Estimated by a model fitted to DFT

Task: estimate the ML-predicted r2SCAN+rVV10 result for a cubic Li2AgSb(110)/orthorhombic ZrO2(100) junction.
Answer: work of separation 0.9 J/m²

Task: estimate the ML-predicted r2SCAN+rVV10 result for a hexagonal MoTe2(0001)/tetragonal SrHBr(001) junction.
Answer: work of separation 0.22 J/m²

Task: estimate the ML-predicted r2SCAN+rVV10 result for a cubic NbRh3(111)/monoclinic NbSb2(10-1) junction.
Answer: work of separation 2.66 J/m²

Task: estimate the ML-predicted r2SCAN+rVV10 result for CoAl(110) on In2O3(110) (bixbyite structure) (remark: this method failed a lab check: a work of adhesion's change between two substrates).
Answer: work of separation 2.06 J/m²

Task: estimate the ML-predicted r2SCAN+rVV10 result for an orthorhombic CoB(001)/cubic ZnTe(100) junction (remark: this method failed a lab check: work of separation).
Answer: work of separation 1.39 J/m²

Task: estimate the ML-predicted r2SCAN+rVV10 result for Pt3Sn(111) on TaN(110) (rock salt structure) (remark: this method has passed no lab check, and failed one on pairs that react).
Answer: work of separation 3.58 J/m²

Q: What does ML-predicted r2SCAN+rVV10 give for a monoclinic Pd7Se2(10-1)/cubic V3Si(100) junction?
A: The work of separation is 4.24 J/m².

Task: estimate the ML-predicted r2SCAN+rVV10 result for a cubic PbTiO3(100)/orthorhombic AlInN2(100) [wurtzite (11-20)] junction.
Answer: work of separation 2.81 J/m²

Q: What does ML-predicted r2SCAN+rVV10 give for Pm-3m Pd3Sn(100) on P63/mmc CrSb(10-10)?
A: The work of separation is 2.64 J/m².

Task: estimate the ML-predicted r2SCAN+rVV10 result for a tetragonal In(110)/cubic ZrIr3(111) junction.
Answer: work of separation 3.01 J/m²

Task: estimate the ML-predicted r2SCAN+rVV10 result for P6/mmm SrPd5(10-10) on Pnma BaCu2Se2(100) (remark: this method failed a lab check: work of separation).
Answer: work of separation 2.53 J/m²

Q: What does ML-predicted r2SCAN+rVV10 give for P63/mmc Zr2InN(0001) on Pm-3m LaZn(100)?
A: The work of separation is 3.13 J/m².

Task: estimate the ML-predicted r2SCAN+rVV10 result for NiAl(110) on YF3(001) (β-YF3 structure) (remark: this method failed a lab check: a work of adhesion's change between two substrates).
Answer: work of separation 0.64 J/m²

Task: estimate the ML-predicted r2SCAN+rVV10 result for P213 CoSi(111) on P63/mmc Nd(0001).
Answer: work of separation 3.83 J/m²

Q: What does ML-predicted r2SCAN+rVV10 give for a cubic AgI(110)/cubic GaN(100) junction?
A: The work of separation is 1.11 J/m².

Q: What does ML-predicted r2SCAN+rVV10 give for a hexagonal ZrNi3(10-10)/hexagonal Nb5N6(10-10) junction?
A: The work of separation is 3.89 J/m².

Task: estimate the ML-predicted r2SCAN+rVV10 result for P63mc Ru7B3(11-20) on P42/mnm IrO2(110).
Answer: work of separation 3.18 J/m²

Q: What does ML-predicted r2SCAN+rVV10 give for Cr(110) bonded to V-ended A15-type V3Si(001) (remark: this method has passed no lab check, and failed one on pairs that react)?
A: The work of separation is 4.15 J/m².

Task: estimate the ML-predicted r2SCAN+rVV10 result for I4/mmm Pt2Si(112) on R-3m NaYS2(0001) (remark: this method failed a lab check: work of separation).
Answer: work of separation 0.5 J/m²

Q: What does ML-predicted r2SCAN+rVV10 give for P4/nmm LaOBr(001) on I-4 ZnAl2Te4(100)?
A: The work of separation is 0.15 J/m².

Q: What does ML-predicted r2SCAN+rVV10 give for a tetragonal NbPd3(112)/rhombohedral LiCoO2(10-14) junction (remark: this method failed a lab check: work of separation)?
A: The work of separation is 2.47 J/m².

Q: What does ML-predicted r2SCAN+rVV10 give for a hexagonal ZnO(10-10)/cubic Cs2GeF6(111) junction?
A: The work of separation is 0.54 J/m².

Q: What does ML-predicted r2SCAN+rVV10 give for a hexagonal Ta5N6(10-10)/cubic Nb3Ge(100) junction?
A: The work of separation is 4.7 J/m².

Task: estimate the ML-predicted r2SCAN+rVV10 result for a cubic Ir3Ge7(110)/tetragonal BaZrN2(001) junction (remark: this method failed a lab check: work of separation).
Answer: work of separation 1.23 J/m²

Q: What does ML-predicted r2SCAN+rVV10 give for R-3m Bi(0001) on P-421c Pd4Se(100)?
A: The work of separation is 1.92 J/m².

Task: estimate the ML-predicted r2SCAN+rVV10 result for an orthorhombic PdGe(111)/hexagonal Re(10-11) junction.
Answer: work of separation 3.89 J/m²

Task: estimate the ML-predicted r2SCAN+rVV10 result for a hexagonal Ru2B3(10-10)/rhombohedral PtCoO2(11-20) junction.
Answer: work of separation 3.03 J/m²

Q: What does ML-predicted r2SCAN+rVV10 give for a hexagonal LiPd(0001)/tetragonal Hf3Te2(001) junction?
A: The work of separation is 1.27 J/m².

Q: What does ML-predicted r2SCAN+rVV10 give for Rh(001) bonded to FeSi-type CoSi(110) (remark: this method has passed no lab check, and failed one on pairs that react)?
A: The work of separation is 4.32 J/m².

Q: What does ML-predicted r2SCAN+rVV10 give for an orthorhombic PtSi(100)/hexagonal NbSe2(0001) junction?
A: The work of separation is 1.15 J/m².

Q: What does ML-predicted r2SCAN+rVV10 give for Fddd TiSi2(010) on Pm-3m LaZn(110)?
A: The work of separation is 2.4 J/m².

Q: What does ML-predicted r2SCAN+rVV10 give for a hexagonal WN(10-12)/cubic HfIr3(111) junction?
A: The work of separation is 5.65 J/m².